Machine-learning estimates, not calculations

| crystal | method | work of interfacial separation [J m⁻²] |
|---|---|---|
| Ta$_3$B$_2$(100) on a Ti$_9$Se$_2$(010) substrate | ML-estimated r2SCAN+rVV10 | 3 |